Machine-learning estimates, not calculations

Within surrogate r2SCAN+rVV10, YbPd(110) (Pm3̄m) on a dimolybdenum carbide (111) (Pbcn) substrate is found to have a work of separation W_sep of 2.72 J m⁻².
Within surrogate r2SCAN+rVV10, AlGa₃N₄(010) (Cm) [wurtzite (11-20)] on a magnesium germanium nitride (010) (Pna2₁) substrate is found to have a work of separation W_sep of 4.2 J m⁻².
Within surrogate r2SCAN+rVV10, magnesium(0001) (P6₃/mmc) on a ThNi₂(0001) (P6/mmm) substrate is found to have a work of separation W_sep of 2.86 J m⁻².
Within surrogate r2SCAN+rVV10, iron(110) (Im3̄m) on a magnesium orthosilicate (100) (Pnma) substrate (remark: this method failed a lab check: work of separation) is found to have a work of separation W_sep of 0.88 J m⁻².
Within surrogate r2SCAN+rVV10, thallium(101̄0) (P6₃/mmc) on a germanium(111) (Fd3̄m) substrate (remark: this method failed a lab check: work of separation) is found to have a work of separation W_sep of 1.26 J m⁻².
Within surrogate r2SCAN+rVV10, boron nitride (110) (F4̄3m) on a platinum(II) sulfide (101) (P4₂/mmc) substrate is found to have a work of separation W_sep of 0.7 J m⁻².
LiZn(110) (Fd3̄m) on a LiTl(100) (Pm3̄m) substrate was studied in surrogate r2SCAN+rVV10, where its work of separation W_sep equals 1.41 J m⁻².
Within surrogate r2SCAN+rVV10, lanthanum(111)/gallium nitride (112̄0) (remark: this method failed its lab check) is found to have a work of separation W_sep of 2.55 J m⁻².
Within surrogate r2SCAN+rVV10, LiPb(101̄1) (R3̄m) on a zinc metatitanate (101̄4) (R3̄) substrate (remark: this method failed a lab check: work of separation) is found to have a work of separation W_sep of 1.27 J m⁻².
cobalt(0001)/Al₂SiO₅(001) was studied in surrogate r2SCAN+rVV10 (remark: this method failed a lab check: a work of adhesion's change between two substrates), where its work of separation W_sep equals 1 J m⁻².
gold(111) (Fm3̄m) on a rhodium trifluoride (0001) (R3̄c) substrate was studied in surrogate r2SCAN+rVV10 (remark: this method failed a lab check: work of separation), where its work of separation W_sep equals 1.32 J m⁻².
Within surrogate r2SCAN+rVV10, tantalum hemicarbide (011̄1) (P3̄m1) on a thulium oxysulfide (0001) (P3̄m1) substrate (remark: this method failed a lab check: work of separation) is found to have a work of separation W_sep of 2.21 J m⁻².
Pm-3m VRh3(110) on Fd-3m Si(110) was studied in surrogate r2SCAN+rVV10 (remark: this method failed a lab check: work of separation), where its work of separation W_sep equals 5.23 J m⁻².
silicon(100) (Fd3̄m) on a Cs₂PtC₂(101̄0) (P3̄m1) substrate was studied in surrogate r2SCAN+rVV10, where its work of separation W_sep equals 0.62 J m⁻².
Within surrogate r2SCAN+rVV10, TaMoN(001) (P4/nmm) on a HgIn(101̄4) (R3̄m) substrate is found to have a work of separation W_sep of 1.31 J m⁻².
Within surrogate r2SCAN+rVV10, Zr₂Se(100) (Pnnm) on a pentatitanium trisilicide (101̄1) (P6₃/mcm) substrate is found to have a work of separation W_sep of 2.43 J m⁻².